Machine-learning estimates (not calculations):

formula & method & remark & gate threshold voltage shift [V] \\
\hline
amorphous SiO$_2$/HfO$_2$ with a mixed-oxide dipole layer (50% B, 50% Ca, 3.6×10¹⁴ cations/cm²) & ML-r2SCAN & a learned potential made the glass; this method failed a lab check; the HfO2 is largely crystalline & -0.605 \\
SiO$_2$/HfO$_2$ (amorphous, oxide dipole layer with Ba/Th = 50/50) & ML-r2SCAN & a learned potential made the glass; this method failed a lab check; the HfO2 is largely crystalline & -0.938 \\